Surrogate-model predictions

Cr(110) coating on tugarinovite-structured WO2(111) | ML-estimated r2SCAN+rVV10 (remark: this method has passed no lab check, and failed one on pairs that react) | W_sep: 2.92 J/m²
Pmmn Cu3Sn(100) grown on P21/c MoO2(010) | ML-estimated r2SCAN+rVV10 | W_sep: 0.96 J/m²
Pnma FeB(210) grown on Fdd2 Au2O3(110) | ML-estimated r2SCAN+rVV10 (remark: this method failed a lab check: work of separation) | W_sep: 3.95 J/m²
Fm-3m Cu(111) grown on R-3m CuCrO2(1-102) | ML-estimated r2SCAN+rVV10 (remark: this method failed a lab check: work of separation) | W_sep: 1.46 J/m²
I4/m Ti5Te4(110) grown on F-43m GaSb(110) | ML-estimated r2SCAN+rVV10 (remark: this method failed a lab check: work of separation) | W_sep: 0.41 J/m²
Fm-3m LaTe(100) grown on P6/mmm La10Si8O3(10-10) | ML-estimated r2SCAN+rVV10 | W_sep: 1.34 J/m²
P63/mmc PtSn(10-10) on Fm-3m PbS(100) | ML-estimated r2SCAN+rVV10 (remark: this method failed a lab check: work of separation) | W_sep: 0.93 J/m²
Pm-3m BaMoO3(110) grown on Fm-3m RbBr(110) | ML-estimated r2SCAN+rVV10 (remark: this method failed a lab check: work of separation) | W_sep: 0.66 J/m²
P4/mbm KAlF4(001) grown on P63mc AlN(10-10) | ML-estimated r2SCAN+rVV10 | W_sep: 0.37 J/m²
P63/mmc BN(0001) on Fm-3m PbSe(111) | ML-estimated r2SCAN+rVV10 | W_sep: 0.22 J/m²
Pnma PdGe(111) grown on Fd-3m MgCu2(100) | ML-estimated r2SCAN+rVV10 | W_sep: 2.4 J/m²
Immm Ti3B4(001) grown on Pm-3m MgPd(110) | ML-estimated r2SCAN+rVV10 | W_sep: 2.58 J/m²
R3c ZnSnO3(11-20) grown on Pnma LaCrO3(100) | ML-estimated r2SCAN+rVV10 | W_sep: 3.2 J/m²
Cmcm ZrSi(001) grown on C2/m TaTe2(20-1) | ML-estimated r2SCAN+rVV10 | W_sep: 1.05 J/m²
Pm-3m NbO(100) grown on Fm-3m TbN(100) | ML-estimated r2SCAN+rVV10 (remark: this method failed a lab check: work of separation) | W_sep: 2.91 J/m²
Cmcm NbB(111) grown on Pm-3m ZrRu(100) | ML-estimated r2SCAN+rVV10 | W_sep: 5.2 J/m²